Estimates, from a fitted model

For each compound: ML-estimated refractive index; ML-estimated incompressibility [GPa]; ML-estimated band gap energy [electron volts]; ML-estimated melting point [K]
RbY(CrO4)2: 1.9, 47.6, 2.4, 1300
magnesium selenate: 1.7, 62, 5.3, 1200
Y2P6Pt5O25: 1.9, 92, 2.7, 1400
monoclinic MnSnHg5Cl3O5 (P2_1/c, No. 14): 2.2, 52, 2.1, 850
Zr0.25Re0.75Br3.1: 2.2, 10.7, 2.0, 630
monoclinic H3AgSO5 (Cc, No. 9): 1.6, 27.0, 4.7, 510
Pr5C3N9: 2.4, 108, 3.1, 1600
Cs6MnTl3Br17: 2.0, 13.1, 1.9, 710
Cr3SiHgAs5: 4.4, 84, 0.47, 1300
CaMgGeO4: 1.7, 97, 5.6, 1900
cesium magnesium fluoride: 1.5, 44.4, 10.5, 1100
PbZr0.58Ti0.42O3: 2.5, 98, 3.6, 1500
Pb0.264Ba0.066Cd0.541Sr0.129F2: 1.6, 77, 6.1, 1200
monoclinic Y13Al3S24 (C2, No. 5): 2.4, 75, 2.9, 1700
Ti2N2O: 3.2, 197, 1.5, 2000
MgBrF: 1.7, 39.6, 7.3, 1100